formula  space group  theory  minimum unscreened plasma frequency [eV]
La5MgTi4  P4/mmm  ML-r2SCAN  1.61